Predictions of a model fitted to DFT for possibly hypothetical materials (not first-principles results).

We ran ML-r²SCAN+rVV10 on a (100) slab of CaOHI (Pnma, #62) (from the bulk band edges) and found that its ionization potential is 6.40 eV.

We ran ML-DFT-r2SCAN on a (010) slab of Cu₅CoY₆ (Ama2, #40) and found that its work function is 3.06 eV.

We ran ML-r²SCAN+rVV10 with HSE06 band edges on a WC-type molybdenum phosphide (10-11) contact on rhombohedral barium titanate (11-20) (remark: this method failed a lab check) and found that its electron barrier is 0.24 eV.

We ran ML-DFT-HSE06 on a (011) slab of C₁₃H₁₅Cl₂NO₃Ru (P-1, #2) (from the bulk band edges) and found that its ionization potential is 5.95 eV.

When a neutral vacancy on the W sublattice (v_W) in CrW₅V₄ (P4/mmm, #123) (under tungsten-rich conditions) is calculated with ML-DFT-r2SCAN, the defect formation energy is 3.34 eV.

We ran ML-DFT-r2SCAN on a neutral vacancy on the Cu sublattice (V_Cu) in Cu₂OCl₂ (Fddd, #70) (under copper-rich conditions) and found that its defect formation energy is 2.49 eV.

We ran ML-r²SCAN+U+rVV10 on CoLa₂SrO₆ (Cmcm, #63) and found that its shear modulus is 62 GPa.

When rutile cobalt(II) fluoride (100) with an orthorhombic BaAu₂P₄(001) overlayer is calculated with ML-r²SCAN+rVV10 (remark: this method failed a lab check), the work of separation is 0.65 J/m².

We ran ML-r²SCAN with HSE06 band edges on Sn on the Zn site (Sn_Zn) in ordered Zn₂Si₀.₅Sn₀.₅S₄ (I-4m2, #119) (under the most favorable growth conditions for the defect) (remark: further charges may be stable) and found that its formation energy with Fermi level in mid gap is 1.05 eV.

We ran ML-DFT-r2SCAN on Y₈C₃S (R-3m, #166) and found that its estimated band gap is 0.00 eV.

We ran ML-DFT-r2SCAN on a (021) slab of Cu₃LaO₆ (Cmmm, #65) and found that its surface energy is 0.77 J/m².

We ran ML-r²SCAN with HSE06 band edges on N on O's site in La2Zr2O7 (Fd-3m) (in the growth that favours it most) (remark: further charges may be stable) and found that its formation energy with Fermi level in mid gap is 1.21 eV.

When a (111) slab of In₂MgO₄ (Fd-3m, #227) (from the bulk band edges) is calculated with ML-DFT-HSE06, the ionization potential is 5.89 eV.

When α-Al₂SrO₄ is calculated with ML-DFT-HSE06, the estimated band gap is 6.02 eV.

We ran ML-r²SCAN+rVV10 on Cd₂PoS (I-42d, #122) and found that its energy of formation is -0.48 eV per atom.

We ran ML-DFT-HSE06 on (SiO₂)₀.₇₈₈(Ta₂O₅)₀.₁₈₈(Sc₂O₃)₀.₀₂₄ glass (remark: a learned potential made the glass) and found that its estimated gap with tail states is 5.18 eV.